Calculated results with some random noise added

According to approximate HSE06, a substitutional platinum dopant next to a substitutional tellurium dopant in diamond cubic Si has a (2+/+) CTL above the VBM of 0.34 eV.

According to approximate HSE06, Al on Hf's site next to Mg on Hf's site in monoclinic HfO2 (space group P21/c) (remark: the host may rearrange around Al_Hf–Mg_Hf(0)) has a complex binding energy for neutral defects (> 0 is attractive) of 1.2 eV.